# Estimates from a network trained on simulations for materials that may not exist (not first-principles results)

crystal	space group	system	functional	remark	result
amorphous B0.9Al0.1OxNy (N/(N+O) = 0.71)	-	-	ML-r²SCAN+rVV10	a learned potential made the glass	formation energy relative to the pure elements -1.43 eV/atom
monoclinic Pd7Ir11TcGa14Ca7	Pm	-	ML-r2SCAN meta-GGA	-	plasma energy 2.70 eV
orthorhombic Ti2Ga2O7	Ima2	-	ML-r²SCAN+rVV10	-	formation energy per atom -2.75 eV/atom
Sn/Ga2AsP (110) stack	-	-	ML-r2SCAN meta-GGA	-	areal energy density of the interface 0.54 J m-2
tetragonal InGa2N3	I4/mmm	-	ML-r2SCAN meta-GGA	-	formation energy per atom -0.10 eV/atom
GaSb (110)/Y2Ti2O7 (100)	-	-	ML-r²SCAN+rVV10	this method failed a lab check	ideal work of separation (W_sep) 0.54 J m-2
interface of AgNbO3 with KNb0.5Sb0.5O3, pseudomorphic on KNbO3(001)	-	-	an ML model of a dielectric-dependent hybrid with spin–orbit coupling	this method failed a lab check	band offset VBM(AgNbO3) − VBM(KNb0.5Sb0.5O3) 1.08 eV
ErGa3 on GaN(000-1)	-	-	ML-r2SCAN meta-GGA	-	areal energy density of the interface 0.77 J m-2
Fm-3m Au(111) on Cmcm CaAg(010)	-	-	ML-r²SCAN+rVV10	this method failed a lab check	ideal work of separation (W_sep) 2.21 J m-2
orthorhombic SmGaO3	Pna21	-	ML-r2SCAN meta-GGA	-	lattice contribution to the thermal conductivity at 300 K (directional average, single isotope per element, r2SCAN + BTE) 3.6 W/(m·K)
Zr3Al on top of a-HfSiO4	-	-	ML-r2SCAN meta-GGA	a learned potential made the glass	unrelaxed interfacial separation energy per unit area 2.38 J m-2
interface of LaAl0.25Sc0.75O3 with YInO3, pseudomorphic on LaScO3(001)	-	-	an ML model of a dielectric-dependent hybrid with spin–orbit coupling	this method failed a lab check	band offset VBM(LaAl0.25Sc0.75O3) − VBM(YInO3) -0.13 eV
(101)-oriented tetragonal Ga2AlMnBa3GeN7 surface	I-42m	from the bulk band edges	ML-r2SCAN meta-GGA	-	ionization energy 2.49 eV
orthorhombic magnesium chromate	Cmcm	-	ML-r2SCAN meta-GGA	-	hole mass 2.23 m_e
Pd3Sn (100)/LiI (100), lattice match 2	-	-	ML-r²SCAN+rVV10	this method failed a lab check	ideal work of separation (W_sep) 0.84 J m-2
YSbSi	Cmcm	(111) surface	ML-r2SCAN meta-GGA	-	work function φ 4.00 eV